Surrogate-model predictions

monoclinic HfO2 (space group P21/c), C_Hf-Ca_Hf pair / ML-estimated HSE06 / binding energy associated with C_Hf(+2) + Ca_Hf(0) → C_Hf–Ca_Hf(+2) 1.58 eV
zircon-type HfSiO4, substitutional Be on the Hf site next to one W atom in place of a host Si atom / surrogate HSE06 (remark: shallow levels aren't counted) / location of ε(-3/-4) above the valence band edge 6.99 eV
4H-SiC (space group P63mc), 1NN complex of the Li_i defect with O at a site normally held by C / ML-predicted HSE06 (remark: shallow levels aren't counted) / 0/-1 thermodynamic level (from VBM) 3.11 eV
bixbyite In2O3, As_In-S_O complex / ML-HSE06 (remark: shallow levels aren't counted) / energy of the +4/+2 transition above the valence band top 0.97 eV